Estimates for ideal, clean interfaces

## PtSe2(0001)/RbHoO2(10-11) stack
ML-r2SCAN+rVV10 results
remark: this method failed a lab check: work of separation
work of separation: 0.34 J/m²

## GeO2(0001) (quartz structure)/Cu(111) interface
ML-r2SCAN+rVV10 results
remark: this method failed a lab check: a work of adhesion's change between two substrates
work of separation: 0.37 J/m²

## Fm-3m CaS(100) on P-3m1 CaZn2As2(10-11)
ML-r2SCAN+rVV10 results
work of separation: 0.83 J/m²

## Pm-3m TbMg(100) on C2/m AlNbO4(20-1)
ML-r2SCAN+rVV10 results
remark: this method failed a lab check: work of separation
work of separation: 2.46 J/m²

## Ni3Sn4(001)/TiIr3(100) stack
ML-r2SCAN+rVV10 results
work of separation: 3.85 J/m²

## GdAlO3(100)/K2Se3(100) stack
ML-r2SCAN+rVV10 results
work of separation: 0.75 J/m²

## Be2C(111)/t-HfO2(001) stack
ML-r2SCAN+rVV10 results
work of separation: 1.25 J/m²

## Ir2Si(100)/In4Se3(100) stack
ML-r2SCAN+rVV10 results
remark: this method failed a lab check: work of separation
work of separation: 2.5 J/m²

## MgF2(100)/BaMg2As2(0001) stack
ML-r2SCAN+rVV10 results
work of separation: 0.56 J/m²

## Sr2Ru3O10(100)/RhSi(111) stack
ML-r2SCAN+rVV10 results
work of separation: 2.78 J/m²

## MoP(0001)/ScPt3(110) stack
ML-r2SCAN+rVV10 results
work of separation: 4.94 J/m²

## TiC(100)/Ni2B(110) stack
ML-r2SCAN+rVV10 results
work of separation: 3.11 J/m²

## Ga(010) on ZnTiO3(0001) (ilmenite structure)
ML-r2SCAN+rVV10 results
remark: this method failed a lab check: a work of adhesion's change between two substrates
work of separation: 0.96 J/m²

## In4Sn3O12(100)/cubic ZnS(110) stack
ML-r2SCAN+rVV10 results
work of separation: 0.85 J/m²

## SnO2(100)/YScO3(001) stack
ML-r2SCAN+rVV10 results
work of separation: 2.99 J/m²

## P63/mmc Zr3Al3C5(0001) on Fm-3m ThO2(111)
ML-r2SCAN+rVV10 results
remark: this method failed a lab check: work of separation
work of separation: 1.32 J/m²